Values estimated by a neural network for known or invented materials (not first-principles results):

- melt-quenched amorphous (HfO2)0.734(Ta2O5)0.266: ML-r²SCAN with HSE06's shift (remark: a learned potential made the glass; this method failed a lab check) refractive index at 633 nm 2.109
- melt-quenched amorphous Si0.52B0.29Zn0.19O0.921N0.496: ML-r²SCAN with HSE06's shift (remark: a learned potential made the glass; this method failed a lab check) refractive index at 633 nm 1.710
- melt-quenched amorphous (SiO2)0.765(Ta2O5)0.093(HfO2)0.142: ML-r²SCAN with HSE06's shift (remark: a learned potential made the glass; this method failed a lab check) refractive index at 633 nm 1.629
- melt-quenched amorphous (CaO)0.73(TiO2)0.27: ML-r²SCAN with HSE06's shift (remark: a learned potential made the glass; this method failed a lab check) refractive index at 633 nm 1.918